Properties predicted by machine learning (not simulated directly)

ML-r2SCAN run on thallium metaniobate (R3c) finished: high-frequency dielectric constant = 6.41
ML-r2SCAN run on FeSi2P4 (Cm), (10-1) surface, from the bulk band edges finished: VBM depth below vacuum = 5.48 eV
ML-r2SCAN run on SrSiAsPdPt4 (P4/mmm) finished: predicted E_g = 0.00 eV
ML-r2SCAN run on La6Sc5MoIr3O23 (Fm-3m) (remark: without LO-TO splitting) finished: highest phonon wavenumber at q = 0 (without LO–TO splitting) = 728 cm^-1
ML-r2SCAN+rVV10 with HSE06 band edges run on ScS(100) on top of Sr4As2O(101) (remark: this method failed a lab check) finished: Schottky barrier height for electrons = 0.32 eV
ML-r2SCAN+rVV10 run on Zn2Ga2Se2Te3 (P2/m) (remark: without LO-TO splitting) finished: highest phonon wavenumber at q = 0 (without LO–TO splitting) = 283 cm^-1
ML-HSE06 run on In6WO12 (P-1) finished: formation enthalpy = -1.72 eV/atom
ML-r2SCAN+rVV10 run on mercury gallium sulfide (I-4), (110) surface finished: VBM depth below vacuum = 6.41 eV